Machine-learning estimates, not calculations

Compound  Functional  Remark  Work of separation [J m⁻²]
M'-GdTaO$_{4}$(11$\bar{1}$) on top of monoclinic SrNb$_{2}$O$_{6}$(011)  surrogate r2SCAN+rVV10  -  0.94
R-3c NdAlO3(0001) on R-3c GaF3(01-12)  surrogate r2SCAN+rVV10  -  1.76
Co(0001) bonded to Li-terminated γ-LiAlO2-type LiAlO$_{2}$(101)  surrogate r2SCAN+rVV10  this method failed a lab check: a work of adhesion's change between two substrates  0.84
Fm-3m ZrO2(111) on I41/amd LuVO4(100)  surrogate r2SCAN+rVV10  -  1.27
hcp Tl(10$\bar{1}$1) on top of hexagonal CaAgAs(10$\bar{1}$0)  surrogate r2SCAN+rVV10  this method failed a lab check: work of separation  1.2
hexagonal ZrB$_{2}$(11$\bar{2}$0) on top of trigonal CaZn$_{2}$As$_{2}$(0001)  surrogate r2SCAN+rVV10  this method failed a lab check: work of separation  2.2
Fm-3m PaN(111) on P6/mmm TiB2(10-12)  surrogate r2SCAN+rVV10  -  3.67
trigonal HfTe$_{2}$(0001) on top of cubic GaAs(111)A  surrogate r2SCAN+rVV10  this method failed a lab check: work of separation  0.49